Surrogate-model predictions for known or invented materials (not calculations).

C11H15ClV4O [P-1, no. 2]
functional: ML-r²SCAN+rVV10 shifted to the HSE06 gap
Abbe number: 14